Estimates for ideal, clean interfaces

## I4/mmm Pa(110)/P-4m2 InGaP2(001) [zincblende (100)] stack
ML-estimated r²SCAN+rVV10 results
remark: this method failed a lab check: work of separation
work of separation: 2.87 J/m²

## Pm-3n V3Si(111)/P4/mmm NbRu(110) stack
ML-estimated r²SCAN+rVV10 results
work of separation: 4.66 J/m²

## I41/a BaAu2O4(110)/Pnma YAlO3(110) stack
ML-estimated r²SCAN+rVV10 results
work of separation: 1.56 J/m²

## Pm-3m LaMg(110)/Pm-3n Mo3Si(110) stack
ML-estimated r²SCAN+rVV10 results
work of separation: 2.98 J/m²